Rough figures, taken from calculations and perturbed at random

Task: estimate the approximate hybrid DFT (HSE06) result for the complex formed by Fe on the Ga site and a N vacancy defect in wurtzite gallium nitride.
Answer: pairing energy for neutral pair from neutral constituents (energy cost of separating the pair) 1.75 eV

Task: estimate the approximate hybrid DFT (HSE06) result for Al on Ga's site next to N on O's site in beta-Ga2O3 (space group C2/m) (remark: Al_Ga–N_O(+5) may not be converged; Al_Ga–N_O(+4) has rearranged away from the named sites; the host may rearrange around Al_Ga–N_O(+4); the host may rearrange around Al_Ga–N_O(+5)).
Answer: (+5/+4) charge transition level above the VBM 0.55 eV

Q: What does approximate hybrid DFT (HSE06) give for the complex formed by Al on the Zn site and F on the O site in monoclinic IGZO (InGaZnO4) (space group P2/m) (ordered alloy structure)?
A: The pairing energy for E_F = E_v + E_g/2 (energy cost of separating the pair) is -0.35 eV.

Q: What does approximate hybrid DFT (HSE06) give for the complex formed by Ca on the Al site and Zr on the Al site in corundum (alumina)?
A: The pairing energy for neutral pair from neutral constituents (energy cost of separating the pair) is 6.02 eV.

Q: What does approximate hybrid DFT (HSE06) give for the complex formed by Cl on the C site and a C vacancy defect in 4H-silicon carbide?
A: The pairing energy for (Cl_C-Vac_C)⁺³ formed from Cl_C⁺³ + Vac_C⁰ (energy cost of separating the pair) is 1.53 eV.

Task: estimate the approximate hybrid DFT (HSE06) result for the complex formed by Ca on the Hf site and Nb on the Hf site in monoclinic hafnium oxide (space group P2_1/c) (remark: the host may rearrange around Ca_Hf–Nb_Hf(+1)).
Answer: (+1/-1) charge transition level above the VBM 0.81 eV

Task: estimate the approximate hybrid DFT (HSE06) result for the complex formed by N on the S site and W on the Mo site in 2H-molybdenum disulfide.
Answer: pairing energy for (N_S-W_Mo)⁰ formed from N_S⁰ + W_Mo⁰ (energy cost of separating the pair) -0.32 eV

Task: estimate the approximate hybrid DFT (HSE06) result for B on C's site next to S on C's site in C (space group Fd-3m).
Answer: (0/-1) charge transition level above the VBM 4.74 eV

Q: What does approximate hybrid DFT (HSE06) give for Pt on Si's site next to interstitial C in diamond cubic Si (space group Fd-3m) (remark: Pt_Si–C_i(0) can rearrange into a lower defect; the host may rearrange around Pt_Si–C_i(0); Pt_Si–C_i can rearrange into a lower defect)?
A: The (+1/0) charge transition level above the VBM is 0.31 eV.

Task: estimate the approximate hybrid DFT (HSE06) result for the complex formed by the H interstitial and the H interstitial in α-quartz silica (space group P3_221).
Answer: pairing energy for (H_i-H_i)⁰ formed from H_i⁻¹ + H_i⁺¹ (energy cost of separating the pair) 3.69 eV

Task: estimate the approximate hybrid DFT (HSE06) result for B on Al's site next to Zr on Al's site in wurtzite AlN (space group P63mc).
Answer: pairing energy for neutral pair from neutral constituents (energy cost of separating the pair) 0.04 eV

Task: estimate the approximate hybrid DFT (HSE06) result for the complex formed by S on the N site and a N vacancy defect in c-boron nitride (remark: S_N–v_N(-2) can rearrange into a lower defect; S_N–v_N(-2) has rearranged away from the named sites; S_N–v_N can rearrange into a lower defect; v_N can rearrange into a lower defect).
Answer: pairing energy for (S_N-Vac_N)⁻² formed from S_N⁺¹ + Vac_N⁻¹ + 2 e⁻ (energy cost of separating the pair) 3.94 eV

Task: estimate the approximate hybrid DFT (HSE06) result for the complex formed by Ge on the La site and a La vacancy defect in hexagonal lanthanum oxide (remark: Ge_La–v_La can rearrange into a lower defect).
Answer: pairing energy for (Ge_La-Vac_La)⁻² formed from Ge_La⁺¹ + Vac_La⁻³ (energy cost of separating the pair) 0.8 eV

Q: What does approximate DFT (r2SCAN) give for Na diffusing interstitially in zinc-blende ZnS (1+ charge state)?
A: The 3D migration barrier is 1 eV.

Q: What does approximate hybrid DFT (HSE06) give for the complex formed by Ti on the Zr site and the O self-interstitial in monoclinic zirconia?
A: The (+1/0) charge transition level below the CBM is 3.95 eV.

Task: estimate the approximate DFT (r2SCAN) result for Pt diffusing interstitially in bulk 2H-tungsten diselenide (neutral charge state).
Answer: E_mig within the (0 0 1) plane 1.53 eV